Wherever a method is named below, the value is a machine-learned estimate of what it would give, not a calculation or measurement. Some random noise has been added.

Note on substitutional phosphorus on the Ge site located at the Ge (111)/TiCu$_2$Al (relaxed from COD 1541231) boundary (remark: an idealized interface): segregation energy per atom (most stable interface position minus a position inside the semiconductor) with ML-estimated r2SCAN is -1.6 eV.
We consider Cr on Al's site next to interstitial Nb in α-Al2O3 (R-3c), for which the ML-estimated HSE06 pair binding energy (neutral pair from neutral constituents, positive = bound) is 4.30 eV.
ML-estimated r2SCAN+rVV10 predicts the separation energy per unit area (after relaxation, impurity kept on the side that minimizes the energy) for the Pb (111)/B-terminated aluminium diboride-type ZrB$_2$ (0001) stack with oxygen at a dose of 1.0e15 cm^-2 between the layers (remark: this method has passed no lab check, and failed one on pairs that react) to be 0.4 J/m2.
Our ML-estimated HSE06 estimate of the binding energy (> 0 is attractive) for neutral defects for Be on Al's site next to interstitial Cl in α-Al2O3 (R-3c) is 4.0 eV.
This section concerns Li on Ge's site next to Re on Ge's site in diamond-cubic Ge (Fd-3m), whose pair binding energy (> 0 is attractive) for neutral defects in ML-estimated HSE06 is 1.54 eV.
Next is a vacancy whose nearest neighbours include one S and three Ga in diamond cubic Si (remark: all defects neutral), where ML-estimated HSE06 puts the total cluster binding energy at 6.54 eV.
Here the association energy (neutral pair from neutral constituents, positive if bound) for the (Co_Si + B_Si) complex in Si (silicon) is given by ML-estimated HSE06 as 0.0 eV.
